Estimates, from a fitted model

# ML-estimated longitudinal wave velocity [km·s⁻¹]; ML-estimated bulk modulus [GPa]; ML-estimated volume per atom [Å³]; ML-estimated room-temperature thermal conductivity [W/(m K)]
Ta$_5$Te$_3$ is 3.1, 62, 21.8, 7.5
CuBiWO is 3.5, 110, 16.75, 6.9
Ni3Al2Ge3O12 is 7.7, 190, 9.78, 5.3
NaTl2I3 is 2.1, 16, 37.8, 0.283
Rb4PbCl6 is 2.6, 14, 33.9, 0.473
Ag2Se0.98O0.02 is 3.1, 68, 20.0, 0.339